Machine-learning estimates, not calculations

compound & symmetry & case & theory & remark & result \\
\hline
CuAu-I ordered InGaAs2 & P-4m2 & La on In's site next to interstitial vanadium (V, which isn't a vacancy), an ordered alloy & surrogate HSE & - & pairing energy (neutral pair from neutral constituents, positive means attraction) 0.27 eV \\
ZrSiO4 & I41/amd & Ca on Zr's site next to Li on Si's site & ML-HSE & shallow levels aren't counted & (4−/5−) CTL below the CBM 3.18 eV \\
boron nitride (BN) & F$\bar{4}$3m, cubic & V$_\text{B}$-Hf$_\text{B}$ & estimated HSE & shallow levels aren't counted & (0/−) CTL above the VBM 2.55 eV \\
zinc-blende Si$_{0.5}$Ge$_{0.5}$ & - & V$_\text{Si}$-Nb$_\text{Si}$, long-range-ordered alloy & estimated HSE & - & pairing energy (Nb$_\text{Si}^{0}$ + V$_\text{Si}^{-}$ ⇌ (Nb$_\text{Si}$–V$_\text{Si}$)$^{-}$, positive means attraction) 0.75 eV \\
antiferrodistortive strontium titanate & - & O$_\text{i}$-P$_\text{Ti}$ & surrogate HSE & shallow levels aren't counted & (3+/2+) CTL above the VBM 0.69 eV \\
HfZrO4 & Pc & Ta on Hf's site next to interstitial Hf, an ordered alloy & surrogate HSE & shallow levels aren't counted & (3−/4−) CTL above the VBM 5.25 eV \\
cubic boron arsenide & F$\bar{4}$3m, cubic & Zr$_\text{B}$-Ta$_\text{B}$ & estimated HSE & shallow levels aren't counted & (3+/2+) CTL below the CBM 1.58 eV \\
zinc-blende GaAs & F-43m & As on Ga's site next to In on Ga's site & ML-predicted HSE & - & pairing energy (Fermi energy at the conduction band edge, positive means attraction) 0.08 eV \\
zinc-blende indium phosphide & - & diffusion of interstitial Au, singly positive & ML-predicted r²SCAN & - & migration barrier 0.67 eV \\
hexagonal La2O3 & P-3m1 & Ge on La's site next to interstitial Ni & surrogate HSE & shallow levels aren't counted & (3−/4−) CTL above the VBM 5.28 eV \\
cubic calcium fluoride & - & vanadium interstitial adjacent to a Te atom occupying a F lattice site & estimated HSE & - & pairing energy (Te$_\text{F}^{2+}$ + vanadium$_\text{i}^{2+}$ ⇌ (Te$_\text{F}$–vanadium$_\text{i}$)$^{4+}$, positive means attraction) -0.65 eV \\
baddeleyite-type hafnium oxide & - & Ba$_\text{Hf}$-As$_\text{Hf}$ & ML-predicted HSE & - & pairing energy (As$_\text{Hf}^{+}$ + Ba$_\text{Hf}^{+}$ ⇌ (As$_\text{Hf}$–Ba$_\text{Hf}$)$^{2+}$, positive means attraction) 0.96 eV \\
molybdenite (molybdenum disulfide) & P6$_3$/mmc, hexagonal & Ni$_\text{i}$-Cu$_\text{i}$ & ML-HSE & shallow levels aren't counted & (+/0) CTL above the VBM 1.02 eV \\
anatase titanium dioxide & - & Ta$_\text{Ti}$-Ag$_\text{Ti}$ & ML-HSE & shallow levels aren't counted & (+/0) CTL above the VBM 1.07 eV \\
wurtzite gallium nitride & - & Y$_\text{Ga}$-W$_\text{Ga}$ & ML-HSE & shallow levels aren't counted & (3+/2+) CTL above the VBM 1.22 eV \\
rhombohedral lanthanum aluminate & - & Zn$_\text{La}$-W$_\text{La}$ & ML-HSE & - & pairing energy (W$_\text{La}^{-}$ + Zn$_\text{La}^{-}$ ⇌ (W$_\text{La}$–Zn$_\text{La}$)$^{2-}$, positive means attraction) 0.33 eV \\
zinc-blende cadmium telluride & F$\bar{4}$3m, cubic & Li$_\text{i}$-Cu$_\text{i}$ & surrogate HSE & - & pairing energy (Cu$_\text{i}^{+}$ + Li$_\text{i}^{+}$ + 2 e⁻ ⇌ (Cu$_\text{i}$–Li$_\text{i}$)$^{0}$, positive means attraction) -0.1 eV \\
α-alumina & - & Cu$_\text{i}$-B$_\text{Al}$ & estimated HSE & - & pairing energy (B$_\text{Al}^{0}$ + Cu$_\text{i}^{2+}$ ⇌ (B$_\text{Al}$–Cu$_\text{i}$)$^{2+}$, positive means attraction) 1.05 eV \\
rutile germanium dioxide & - & V$_\text{O}$-Zr$_\text{Ge}$ & ML-HSE & - & pairing energy (Zr$_\text{Ge}^{0}$ + V$_\text{O}^{2+}$ ⇌ (Zr$_\text{Ge}$–V$_\text{O}$)$^{2+}$, positive means attraction) 0.05 eV \\
bixbyite indium oxide & - & diffusion of interstitial H, singly positive & surrogate HSE & - & migration barrier 0.95 eV \\
alpha-quartz silica & P3$_2$21, trigonal & Y$_\text{Si}$-C$_\text{Si}$ & surrogate HSE & shallow levels aren't counted & (+/0) CTL above the VBM 1.06 eV \\
InGaZnO4 & P2/m & Ag on In's site next to a vacancy of Zn, an ordered alloy & ML-estimated HSE & - & pairing energy (Fermi energy at mid-gap, positive means attraction) 0.19 eV \\
cubic aluminum arsenide & - & S$_\text{As}$-Na$_\text{Al}$ & ML-estimated HSE & - & pairing energy (Na$_\text{Al}^{2-}$ + S$_\text{As}^{+}$ ⇌ (Na$_\text{Al}$–S$_\text{As}$)$^{-}$, positive means attraction) 1.42 eV \\
α-beryllium oxide & - & V$_\text{Be}$-Ta$_\text{Be}$ & surrogate HSE & shallow levels aren't counted & (−/2−) CTL above the VBM 8.4 eV \\
cubic scandium oxide & - & Zr$_\text{Sc}$-Ga$_\text{O}$ & ML-predicted HSE & shallow levels aren't counted & (2+/+) CTL below the CBM 2.95 eV \\
hafnon (hafnium silicate) & - & Sc$_\text{Si}$-Na$_\text{Hf}$ & ML-estimated HSE & - & pairing energy (Fermi energy at mid-gap, positive means attraction) -1.04 eV \\
rock-salt magnesium oxide & - & Y$_\text{Mg}$-Cl$_\text{O}$ & estimated HSE & shallow levels aren't counted & (2+/+) CTL above the VBM 5.8 eV \\
β-gallium oxide & C2/m, monoclinic & N$_\text{i}$-In$_\text{Ga}$ & ML-predicted HSE & shallow levels aren't counted & (2+/+) CTL below the CBM 3.01 eV \\
2H-aluminum nitride & - & Ta$_\text{Al}$-Mn$_\text{Al}$ & surrogate HSE & shallow levels aren't counted & (0/−) CTL above the VBM 4.9 eV \\
fcc gold & - & V$_\text{Au}$-mediated C$_\text{Au}$ diffusion & surrogate r²SCAN & - & migration barrier 0.4 eV \\
tetragonal tin monoxide & - & V$_\text{O}$-mediated I$_\text{O}$ diffusion, triply positive & surrogate HSE & - & migration barrier 1.78 eV \\
4H-SiC & P63mc & In on Si's site next to Se on Si's site & ML-HSE & shallow levels aren't counted & (0/−) CTL above the VBM 2.59 eV \\